These calculated values have been blurred a little, so none is exact.

As for Mg in place of Ge or Si at the interface of Ge on Si(001) (0.84×10¹⁴ per cm²), the segregation energy from bulk Ge with approximate DFT-r2SCAN comes out at about 0.15 eV.
When tellurium occupying the arsenic site at the boundary between the Al₀.₅Ga₀.₅As layer and the underlying GaAs(001) (1.56·10¹⁴ at./cm²) is treated with approximate DFT-r2SCAN, the energy to transfer the dopant from the Al₀.₅Ga₀.₅As interior to the interface is 0.0 eV.
The predicted segregation energy from bulk Si for beryllium occupying Ge or Si lattice sites at the interface of germanium on (110)-oriented silicon (1.59·10¹⁴ at./cm²), using approximate DFT-HSE06, is -1.28 eV.
Entry for Al_Ge or Al_Si at the Si₀.₅Ge₀.₅/Si(111) interface (1.95·10¹⁴ at./cm²) (remark: the alloy is an ordered stand-in): approximate DFT-HSE06 energy to transfer the dopant from the Si₀.₅Ge₀.₅ interior to the interface = 0.10 eV.
Note that the approximate DFT-r2SCAN energy to transfer the dopant from the In₀.₅Al₀.₅As interior to the interface for substitutional B on the Al, Ga or In site at the In₀.₅Al₀.₅As/In₀.₅Ga₀.₅As(001) heterointerface (1.44·10¹⁴ at./cm²) is -0.1 eV.
Method: approximate DFT-r2SCAN; property: energy to transfer the dopant from the In₀.₅Al₀.₅As interior to the interface; structure: substitutional Si on the Al, Ga or In site at the In₀.₅Al₀.₅As/In₀.₅Ga₀.₅As(001) heterointerface (0.72·10¹⁴ at./cm²); value: -0.28 eV.
The approximate DFT-r2SCAN energy to transfer the dopant from the Si₀.₅Ge₀.₅ interior to the interface for interstitial lithium at the interface of Si₀.₅Ge₀.₅ grown on (110)-oriented silicon (1.19·10¹⁴ at./cm²) (remark: the alloy is an ordered stand-in) is about 0.02 eV.
Based on approximate DFT-HSE06, the segregation energy from bulk Si for magnesium occupying Ge or Si lattice sites at the interface of germanium on (110)-oriented silicon (1.59·10¹⁴ at./cm²) is estimated at -1.05 eV.
The approximate DFT-HSE06 value of the energy to transfer the dopant from the AlAs interior to the interface for carbon occupying the arsenic site at the boundary between the AlAs layer and the underlying GaAs(001) (1.56·10¹⁴ at./cm²) is -0.11 eV.
The predicted energy to transfer the dopant from the Si₀.₅Ge₀.₅ interior to the interface for Al in place of Ge or Si at the interface of Si0.5Ge0.5 on Si(110) (1.19×10¹⁴ per cm²) (remark: the alloy is an ordered stand-in), using approximate DFT-HSE06, is about 0.01 eV.
If you need the energy to transfer the dopant from the GaN interior to the interface for arsenic occupying the nitrogen site at the boundary between the Al₀.₂₅Ga₀.₇₅N layer and the underlying GaN(0001) (2.85·10¹⁴ at./cm²), approximate DFT-r2SCAN gives about -0.02 eV.
Checked the approximate DFT-HSE06 energy to transfer the dopant from the GaP interior to the interface for interstitial fluorine at the interface of GaP grown on (001)-oriented silicon (1.69·10¹⁴ at./cm²) and got about -0.63 eV.
For Sb_Ge or Sb_Si at the Si₀.₅Ge₀.₅/Si(001) interface (1.69·10¹⁴ at./cm²) (remark: the alloy is an ordered stand-in), the segregation energy from bulk Si at the approximate DFT-HSE06 level of theory is -0.10 eV.
With exchange and correlation described by approximate DFT-HSE06, the energy to transfer the dopant from the Si₀.₂₅Ge₀.₇₅ interior to the interface for Ge on (001)-oriented Si₀.₂₅Ge₀.₇₅ with Sn occupying Ge or Si lattice sites at the interface (1.59·10¹⁴ at./cm²) (remark: the alloy is an ordered stand-in) is about 0.06 eV.
With the approximate DFT-r2SCAN functional, the energy to transfer the dopant from the In₀.₅Ga₀.₅P interior to the interface for substitutional Mg on the Al, Ga or In site at the In₀.₅Al₀.₅P/In₀.₅Ga₀.₅P(001) heterointerface (0.78·10¹⁴ at./cm²) works out to about 0.0 eV.
For a system consisting of Pb_Ge or Pb_Si at the Si₀.₅Ge₀.₅/Si(110) interface (1.19·10¹⁴ at./cm²) (remark: the alloy is an ordered stand-in), the approximate DFT-r2SCAN segregation energy from bulk Si is about 0.0 eV.
The approximate DFT-r2SCAN prediction for the segregation energy from bulk Ge of bismuth occupying Ge or Si lattice sites at the interface of germanium on (110)-oriented silicon (1.59·10¹⁴ at./cm²) is 0.01 eV.
